Output of a DFT surrogate for known or invented materials (not calculations)

Compound, Symmetry, System, Functional, Remark, Result
TiRuO4, P2_1/c, (001) slab, ML-DFT (r2SCAN), -, electron work function 5.58 eV
MgHg3Te4, P-43m, "H in an interstitial position, in the growth that favours it most", ML-r²SCAN+rVV10 with HSE06 band edges, further charges may be stable, defect formation energy E^f for a mid-gap Fermi level 1.38 eV
Cs2S, P6_3/mmc, -, ML-hybrid DFT (HSE06), -, predicted E_gap 3.06 eV
Tl(0001)/YF3(001), -, -, ML-r²SCAN+rVV10 with HSE06 band edges, -, n-type barrier height 3.84 eV
YPtAl, Pnma, -, ML-DFT (r2SCAN), -, modulus of elasticity in shear 39.4 GPa
GaSb/ZnxMg1−xTe (x = 0.6875) heterojunction (substrate: InAs0.1875P0.8125(001)), -, -, ML-HSE06 + spin-orbit coupling, this method failed a lab check, CBM of the second layer relative to the first layer 0.43 eV
Tb2Ir2O7, R-3m, -, ML-DFT (r2SCAN), 4f levels left out, predicted E_gap 0.00 eV
Zn4Ga4Pb3, R-3m, -, ML-DFT (r2SCAN), -, free-carrier plasma frequency 6.86 eV
KInOS, I2_12_12_1, C in an interstitial position, "an ML model of the study of a defect (r²SCAN, against HSE06's band edges)", further charges may be stable, "formation energy of the defect with the Fermi level at mid-gap, under growth conditions that favour it 3.52 eV"
melt-quenched amorphous Si17.3Ta11.5Y3.2O68.1, -, -, ML-DFT (r2SCAN), a learned potential made the glass, predicted E_gap (incl. tail states) 3.98 eV
La4In2O, I4mm, (001) slab, ML-DFT (r2SCAN), -, electron work function 2.77 eV
Ag2MgSnSe4, I-4, Mg vacancy, ML-r²SCAN with HSE06 band edges, further charges may be stable, acceptor ionization energy (0/1−) 0.39 eV